Al18As67Sb15 glass (at.%) / ML-r2SCAN+rVV10 (remark: a learned potential made the glass) / Young modulus: 43.9 GPa
Co69Zr3Ge28 glass (at.%) / ML-r2SCAN meta-GGA (remark: a learned potential made the glass; the modulus is about 15% above a fully relaxed glass's) / Young modulus: 136 GPa
Hf43Si33Se24 glass (at.%) / ML-r2SCAN+rVV10 (remark: a learned potential made the glass) / Young modulus: 102 GPa
Ga31Ge12As18Se39 glass (at.%) / ML-r2SCAN+rVV10 (remark: a learned potential made the glass) / Young modulus: 44.1 GPa
Fe58Si23B19 glass (at.%) / ML-r2SCAN meta-GGA (remark: a learned potential made the glass; the modulus is about 15% above a fully relaxed glass's) / Young modulus: 187 GPa
Ge22As23Sb23Te32 glass (at.%) / ML-r2SCAN+rVV10 (remark: a learned potential made the glass) / Young modulus: 28.5 GPa
Si27Te64Se9 glass (at.%) / ML-r2SCAN+rVV10 (remark: a learned potential made the glass) / Young modulus: 15.4 GPa
(HfO2)0.83(TeO2)0.17 glass / ML-r2SCAN+rVV10 (remark: a learned potential made the glass) / Young modulus: 122 GPa
(ZrO2)0.84(SiO2)0.16 glass / ML-r2SCAN+rVV10 (remark: a learned potential made the glass) / Young modulus: 127 GPa
Co32Fe30B38 glass (at.%) / ML-r2SCAN meta-GGA (remark: a learned potential made the glass; the modulus is about 15% above a fully relaxed glass's) / Young modulus: 221 GPa
(ZnO)0.71(Ga2O3)0.29 glass / ML-r2SCAN+rVV10 (remark: a learned potential made the glass) / Young modulus: 95 GPa
amorphous Fe36B30Co30W4 / ML-r2SCAN meta-GGA (remark: a learned potential made the glass; the modulus is about 15% above a fully relaxed glass's) / Young modulus: 206 GPa